Estimates for ideal, clean interfaces

V (100) on a KO (010) substrate was studied in estimated r2SCAN+rVV10 (remark: this method failed a lab check: work of separation), where its ideal work of separation (W_sep) equals 0.5 J/m2.
Within estimated r2SCAN+rVV10, ScAl3 (110) on a tetragonal BaTiO3 (100) substrate (remark: this method failed a lab check: work of separation) is found to have an ideal work of separation (W_sep) of 2.3 J/m2.
Within estimated r2SCAN+rVV10, Pnma HfSi(110) on I41/a CaWO4(001) (remark: this method failed a lab check: work of separation) is found to have an ideal work of separation (W_sep) of 0.8 J/m2.
Within estimated r2SCAN+rVV10, Ru4Si3 (010) on a Bi2GeO5 (100) substrate (remark: this method failed a lab check: work of separation) is found to have an ideal work of separation (W_sep) of 1.9 J/m2.
Within estimated r2SCAN+rVV10, Pnnm PtGe2(110) on Fm-3m PbS(100) (remark: this method failed a lab check: work of separation) is found to have an ideal work of separation (W_sep) of 0.6 J/m2.
Within estimated r2SCAN+rVV10, WC (11-20) on a SrF2 (111) substrate (remark: this method failed a lab check: work of separation) is found to have an ideal work of separation (W_sep) of 0.7 J/m2.
hexagonal MoTe2 (0001) on a Sr2PdO3 (101) substrate was studied in estimated r2SCAN+rVV10, where its ideal work of separation (W_sep) equals 0.5 J/m2.
Within estimated r2SCAN+rVV10, Cr3C2 (101) on a rhombohedral MoS2 (0001) substrate (remark: this method failed a lab check: work of separation) is found to have an ideal work of separation (W_sep) of 1.1 J/m2.